# Surrogate-model predictions for known or invented materials (not first-principles results)

Calculations on ScMg4Au5 (space group P4/mmm) with ML-r²SCAN yield a bulk modulus B of 96 GPa.
With ML-r²SCAN, we obtain for Sr8TiGa40Sn7B8N16 (space group P4/nmm) a bulk modulus B of 92 GPa.
With ML-r²SCAN, we obtain for titanium hydride (Ti16H15) (space group P4/mmm) a bulk modulus B of 132 GPa.
With ML-r2SCAN+U, we obtain for SrCo2Sb2O8 (space group Cmc21) a bulk modulus B of 110 GPa.
With ML-r2SCAN+rVV10, we obtain for Se3Ta18W12Sn2Te4 (space group C2/m) a bulk modulus B of 93 GPa.
With ML-r²SCAN, we obtain for KHgZnAlS4 (space group I-4) a bulk modulus B of 46 GPa.
Calculations on Tc2GaIr3Si4 (space group P-4m2) with ML-r²SCAN yield a bulk modulus B of 247 GPa.
Calculations on InGaIr6PdPt3 (space group Cm) with ML-r²SCAN yield a bulk modulus B of 275 GPa.